Machine-learning estimates, not calculations

With estimated r²SCAN+rVV10, we obtain for titanium monosilicide (001) (Pnma) grown on molybdenum phosphide (0001) (P-6m2) a W_sep of 4.4 J m-2.

Calculations on Im-3m Ra(110) on P-1 HfZrO4(001) [baddeleyite (001)] with estimated r²SCAN+rVV10 (remark: this method failed a lab check: work of separation) yield a W_sep of 0.9 J m-2.

Calculations on V(110) on CdF2(110) (fluorite structure) with estimated r²SCAN+rVV10 (remark: this method failed a lab check: a work of adhesion's change between two substrates) yield a W_sep of 2.8 J m-2.

Calculations on aluminum (100) (Fm-3m) grown on HfRu (100) (Pm-3m) with estimated r²SCAN+rVV10 yield a W_sep of 5.1 J m-2.

With estimated r²SCAN+rVV10, we obtain for Fm-3m Co2MnGe(110) on Pnma PtSi(101) a W_sep of 3.2 J m-2.

Calculations on a CuPd (110)/N-terminated antiperovskite-structured Ti3AlN (111) stack with estimated r²SCAN+rVV10 (remark: this method has passed no lab check, and failed one on pairs that react) yield a W_sep of 3.1 J m-2.

With estimated r²SCAN+rVV10, we obtain for ScAl3N4 (010) (Cm) [wurtzite (11-20)] grown on BiGaO3 (010) (Pcca) a W_sep of 1.2 J m-2.

With estimated r²SCAN+rVV10, we obtain for MgAg (100) (Pm-3m) grown on NbRu (110) (P4/mmm) a W_sep of 2.8 J m-2.

Calculations on diplatinum silicide (100) (I4/mmm) grown on beryllium telluride (110) (F-43m) with estimated r²SCAN+rVV10 (remark: this method failed a lab check: work of separation) yield a W_sep of 1.1 J m-2.

Calculations on bismuth vanadate (010) (Pbcn) grown on ZnPdF6 (01-12) (R-3) with estimated r²SCAN+rVV10 yield a W_sep of 0.7 J m-2.

With estimated r²SCAN+rVV10, we obtain for boron nitride (0001) (P6_3/mmc) grown on strontium sulfide (100) (Fm-3m) a W_sep of 0.3 J m-2.

With estimated r²SCAN+rVV10, we obtain for Ba3GeO (010) (Pnma) grown on potassium fluoride (100) (Fm-3m) a W_sep of 0.4 J m-2.

With estimated r²SCAN+rVV10, we obtain for P4/mmm CoPt(101) on P-6m2 LiPd(10-10) a W_sep of 3.2 J m-2.

Calculations on silicon (111) (Fd-3m) grown on aluminum phosphide (111)A (F-43m) with estimated r²SCAN+rVV10 yield a W_sep of 1.8 J m-2.

Calculations on YPt2 (111) (Fd-3m) grown on ScPd3 (111) (Pm-3m) with estimated r²SCAN+rVV10 yield a W_sep of 3.4 J m-2.

Calculations on I4/mcm CuAl2(101) on Pmmn Cu3Sn(001) with estimated r²SCAN+rVV10 yield a W_sep of 2.1 J m-2.